Machine-learning estimates, not calculations

P3121 BiPO4(0001) on P63/mmc MoTe2(0001) by ML-predicted r2SCAN+rVV10 → work of separation 0.26 J/m²
Pbcn W2C(101) on Pnma PdGe(011) by ML-predicted r2SCAN+rVV10 → work of separation 3.76 J/m²
D0a Cu3Al(100) on top of tetragonal CoPt(001) by ML-predicted r2SCAN+rVV10 → work of separation 3.8 J/m²
cubic Ca(111) on top of rhombohedral YI3(0001) by ML-predicted r2SCAN+rVV10 (remark: this method failed a lab check: work of separation) → work of separation 0.3 J/m²
post-perovskite CaPtO3(010) on top of orthorhombic InSbS3(001) by ML-predicted r2SCAN+rVV10 → work of separation 1.07 J/m²
hexagonal MnAs(10-10) on top of CsCl-type HoMg(100) by ML-predicted r2SCAN+rVV10 → work of separation 2.66 J/m²
L12-ordered CuAu3(110) on top of orthorhombic FeP2(001) by ML-predicted r2SCAN+rVV10 (remark: this method failed a lab check: work of separation) → work of separation 2.36 J/m²
CuAu-I-type MnPt(001) on top of B2 ThTe(111) by ML-predicted r2SCAN+rVV10 → work of separation 2.8 J/m²
monoclinic Co2Al9(101) on top of rhombohedral KPrO2(0001) by ML-predicted r2SCAN+rVV10 (remark: this method failed a lab check: work of separation) → work of separation 0.58 J/m²
hexagonal Ta4AlC3(0001) on top of cubic InAs(111)A by ML-predicted r2SCAN+rVV10 (remark: this method failed a lab check: work of separation) → work of separation 3.03 J/m²
L12 Ni3Si(110) on top of cubic SiGe(110) by ML-predicted r2SCAN+rVV10 (remark: this method failed a lab check: work of separation) → work of separation 4.01 J/m²
Ce(001) on NaTaO3(010) (orthorhombic perovskite structure) by ML-predicted r2SCAN+rVV10 (remark: this method failed a lab check: a work of adhesion's change between two substrates) → work of separation 1.13 J/m²
Pm-3m NdHg(110) on P63mc MoN(11-20) by ML-predicted r2SCAN+rVV10 → work of separation 2.86 J/m²
hexagonal SrP(10-10) on top of cubic AgBr(100) by ML-predicted r2SCAN+rVV10 → work of separation 1.42 J/m²
orthorhombic Cu2SnTe3(121) on top of tetragonal ZnF2(101) by ML-predicted r2SCAN+rVV10 (remark: this method failed a lab check: work of separation) → work of separation 0.57 J/m²
RuO2(101)/Os(0001) interface by ML-predicted r2SCAN+rVV10 (remark: this method has passed no lab check, and failed one on pairs that react) → work of separation 2.97 J/m²